Estimates, from a fitted model

Columns: ML-estimated T_m [K]; ML-estimated bulk modulus K [GPa]; ML-estimated atomic volume Ω [Å³]; ML-estimated formation enthalpy [eV/atom]
Ag₂Zn₃Si = 840, 96, 15.80, -0.06
WGa = 1800, 208, 15.23, -0.03
tetragonal Hg₀.₉₅Cs₀.₀₅I₂ [P4₂/nmc] = 580, 14.0, 40.8, -0.40
Al₂Te₃Se₃Sn₃ = 940, 28.9, 29.2, -0.52
Cs2ZnI4 = 740, 9.4, 47.1, -1.40
CaO8 [I4/mmm] = 510, 20.3, 14.53, -0.63
BrCl = 220, 7.5, 30.6, -0.12
Rh₃Tl = 1500, 187, 15.40, 0.02